Estimates, from a fitted model

For each compound: ML-estimated highest optical phonon frequency [cm⁻¹]; ML-estimated atomic volume Ω [Å³]; ML-estimated bulk modulus B [gigapascals]; ML-estimated Debye temperature θ_D [K]
H2AgBr3: 1300, 22.2, 16.2, 134
Li4O3: 730, 8.45, 73, 733
Y1.37Sb0.63S3: 350, 23.2, 53, 286
Pt2Pr2O7: 650, 12.84, 194, 412
DyAg3S3: 290, 20.9, 63, 201
YSrO3: 630, 15.17, 113, 427
InFe3B4O12: 1300, 9.62, 179, 595
Al2MoO6: 930, 9.87, 206, 791
CrC5PO7: 2000, 16.15, 25.4, 319
Mn0.77Er1.23O3: 680, 12.55, 160, 412
TbRb3Cl6: 260, 34.9, 16.1, 163
PdCsRbSi2: 640, 33.6, 21.3, 161
Cl3CuNa: 330, 22.3, 17.7, 193
Ge2N3H: 1700, 11.26, 104, 568
CaNaCO3F: 1500, 13.08, 59, 443
Fe2Cl4O: 650, 21.2, 23.3, 221
NiSrLa2O5: 740, 14.38, 118, 361
TiFeBi0.76Nd0.24PbO6: 720, 12.80, 102, 336
Nd2CF2: 490, 16.87, 93, 342
indium(III) chloride: 310, 26.5, 13.4, 166
indigane: 2200, 14.14, 16.4, 230
Sn0.9Pb0.1Se: 140, 27.1, 39.5, 195
Ba3Ta1.92P0.08ZnO9: 830, 13.68, 145, 351
VSbSe4: 310, 24.0, 34.2, 176